| compound | symmetry | case | functional | remark | result |
|---|---|---|---|---|---|
| Ti2GeO7 | P21/c | - | ML-r²SCAN+rVV10 | - | volume per atom 11 Å³ per atom |
| TaZn | Pmna | - | ML-r2SCAN | - | C11 275 GPa |
| NiWLi$_{2}$K$_{4}$As$_{4}$ | #23 | - | ML-r²SCAN+rVV10 | - | predicted min. direct gap (incl. SOC) 0.6 eV |
| Pd$_{4}$SrSbP$_{2}$ | #123 | - | ML-r2SCAN | - | N(E$_{F}$) with SOC 0.43 per eV per atom |
| Y$_{3}$ZnAg$_{3}$ | #47 | - | ML-r2SCAN | - | volume-normalised absorption cross-section of a small spherical particle in water over 400–700 nm 32 μm²/μm³ |
| Fm-3m CaTe(100) on F-43m CdTe(100) | - | - | ML-r²SCAN+rVV10 with HSE06 band edges | - | conduction-band edge of CaTe above that of CdTe 0.5 eV |
| HgCs$_{3}$Br$_{5}$ | #62 | - | ML-r²SCAN+rVV10 shifted to the HSE06 gap | - | birefringence Δn at long wavelengths 0.04 |
| Gd$_{3}$H$_{6}$N$_{4}$O$_{5}$ | #14 | - | ML-r²SCAN+rVV10 | - | atomization energy per atom 5.1 eV per atom |
| Pd$_{5}$BaSb$_{2}$ | #71 | - | ML-r2SCAN | - | lowest plasma frequency ω$_{p}$ 2.9 eV |
| titanium trisulphide | #11 | N-for-S substitution, in the growth that favours it most | ML-r²SCAN+rVV10 with HSE06 band edges | further charges may be stable | formation energy in the -1 charge state with the Fermi level at the valence band maximum 3.2 eV |
| GaScMgO$_{4}$ | #74 | - | ML-r²SCAN+U | - | m$_{e}$*[001] 0.4 mₑ |
| B$_{7}$H$_{6}$N$_{4}$O | #2 | - | ML-r²SCAN+rVV10 shifted to the HSE06 gap | - | direct absorption onset at α = 1 μm⁻¹ 5.1 eV |
| Zn$_{4}$Pt$_{2}$Pd | #139 | - | ML-r2SCAN | - | spectral reflectance R(λ) at 450 nm 51 % |
| Ca$_{2}$Te$_{3}$O$_{10}$H | #19 | - | ML-r²SCAN shifted to the HSE06 gap | - | birefringence value (Δn) at λ = 589 nm 0.09 |
| oxygen(111) surface | #227 | from the bulk band edges | ML-r2SCAN | - | electron affinity 3.6 eV |
| Sn$_{5}$Bi$_{2}$O$_{8}$ | #164 | - | ML-r²SCAN+rVV10 | - | ε″ (interband, 2 eV) 3.6 |